ML-r²SCAN gives orthorhombic IrInZn6 (Pmm2) a smallest eigenvalue of the unscreened plasma frequency tensor of 4.3 eV. ML-r²SCAN gives rhombohedral YPtAu4Ca2 (R-3m) a smallest eigenvalue of the unscreened plasma frequency tensor of 4.3 eV. ML-r²SCAN gives monoclinic Zr3Pd2Si4 (C2/m) a smallest eigenvalue of the unscreened plasma frequency tensor of 2.4 eV. ML-r²SCAN predicts that tetragonal Ru2Au3 (I4/mmm) has a smallest eigenvalue of the unscreened plasma frequency tensor of 3.9 eV. ML-r²SCAN gives tetragonal Si6RuZn (I4/mmm) a smallest eigenvalue of the unscreened plasma frequency tensor of 2.3 eV. ML-r²SCAN gives hexagonal Sc6NiIn2 (P-62m) a smallest eigenvalue of the unscreened plasma frequency tensor of 1.4 eV. ML-r²SCAN predicts that tetragonal LaZn4 (I4/mmm) has a smallest eigenvalue of the unscreened plasma frequency tensor of 4.8 eV. ML-r²SCAN gives orthorhombic Yb5Bi (Pmna) a smallest eigenvalue of the unscreened plasma frequency tensor of 1.2 eV.